These calculated values have been blurred a little, so none is exact.

Density functional theory with approximate r2SCAN+rVV10 with HSE06 band edges puts the Ec(BN) - Ec(P) for Cmce P (010) with a P63/mmc BN (0001) overlayer at about 3.3 eV.
Q: What is the approximate r2SCAN+rVV10 with HSE06 band edges Ec(As2Se3) - Ec(ZnWO4) for P2/c ZnWO4 (110) with a P21/c As2Se3 (010) overlayer? A: 0.3 eV.
Approximate r2SCAN+rVV10 with HSE06 band edges Ec(CdAs2) - Ec(AgLaOS) for P4/nmm AgLaOS (001) with an I4122 CdAs2 (100) overlayer: about -1.86 eV.
The Ec(CaTiO3) - Ec(HfO2) obtained with approximate r2SCAN+rVV10 with HSE06 band edges for P42/nmc HfO2 (100) with a Pnma CaTiO3 (010) overlayer is -2.5 eV.
Modelling F-43m BP (100) with a P63cm GdInO3 (10-10) overlayer (remark: 4f levels left out) with approximate r2SCAN+rVV10 with HSE06 band edges, one finds that the Ec(GdInO3) - Ec(BP) is about -1.5 eV.
Approximate r2SCAN+rVV10 with HSE06 band edges puts the Ec(KBr) - Ec(GaSb) for F-43m GaSb (110) with a Fm-3m KBr (100) overlayer at about 2.16 eV.
The Ec(AlGaAs2) - Ec(SrS2) obtained with approximate r2SCAN+rVV10 with HSE06 band edges for I4/mcm SrS2 (112) with a P-4m2 AlGaAs2 (001) [zincblende (100)] overlayer is about -0.38 eV.
In this work, the Ec(ZnGeN2) - Ec(HgCdO2) for Pna21 ZnGeN2(100) on C2/m HgCdO2(100) at the approximate r2SCAN+rVV10 with HSE06 band edges level is about 1.76 eV.
For I4/mmm La2O2Te (103) with a F-43m TmNiSb (110) overlayer (remark: 4f levels left out), approximate r2SCAN+rVV10 with HSE06 band edges gives the Ec(TmNiSb) - Ec(La2O2Te) as -1.08 eV.
The approximate r2SCAN+rVV10 with HSE06 band edges functional places the Ec(La2SiO5) - Ec(SrZrO3) for Pm-3m SrZrO3 (110) with a P21/c La2SiO5 (10-1) overlayer at 1.4 eV.
Property: Ec(HfZrO4) - Ec(GeS2); system: P21/c GeS2 (001) with a P-1 HfZrO4 (101) [baddeleyite (-101)] overlayer; approximate r2SCAN+rVV10 with HSE06 band edges value: about 1.57 eV.
For P4/nmm Ba2OTe (001) with an I4/mmm Ca4Bi2O (001) overlayer, we find the approximate r2SCAN+rVV10 with HSE06 band edges Ec(Ca4Bi2O) - Ec(Ba2OTe) to be about 1.07 eV.
